Estimated by a model fitted to DFT

P4/nmm InBi(001) on P-3m1 NiTe2(0001) by ML-predicted r²SCAN+rVV10 => interfacial work of separation 0.41 J m-2
Fm-3m YH2(110) on Cmcm NiB(111) by ML-predicted r²SCAN+rVV10 => interfacial work of separation 2.25 J m-2